Estimates, from a fitted model

ML-estimated lattice thermal conductivity [W m⁻¹ K⁻¹]:
cesium silver indium telluride (Cs0.15Ag0.85InTe2): 0.52
calcium molybdenum phosphide (CaMo2P2): 8.7
CsTbS1.94Te0.06: 2.01
Sr(SbS2)2: 0.96
Zr5GeAs3: 5.7
barium sodium arsenide (BaNaAs): 1.40
LuPdSn: 3.46
AsCaNa: 2.06
KAlTe2: 1.21
NiSbIr (F-43m, #216): 4.68
Ho5Yb8As8Si2: 2.87
Tm-Pb-Au compound TmPbAu: 3.26
Tm-Ni-Sn compound TmNi2Sn: 3.30
SbNbTe3: 1.38
Si2OsS: 16.0
bismuth tungsten molybdenum oxide (Bi2W1.6Mo0.4O9): 1.04
gadolinium tin telluride (GdSnTe3): 0.96
Sc-Co-Bi compound ScCoBi: 4.66
Au-Cs-Mn compound Au2Cs2Mn: 0.93
TiTe3In: 1.45
palladium iridium antimonide (Pd0.99Ir0.01Sb2): 3.80
CaInAs: 1.98
Zr(CuN)2: 4.13
GeTeS: 2.15
Fe0.0405V0.7695RhSb: 3.91
Fe5B2.72P0.28: 13.8
Er-Co-Pb compound ErCoPb: 3.31
lead tin sulfide (Pb0.91Sn0.09S): 1.11
Sr2SbAsSe5: 0.54
platinum rhodium arsenide (Pt0.99Rh0.01As2): 19.0
indium gallium antimonide (In3GaSb4): 6.1
AsNiY: 5.3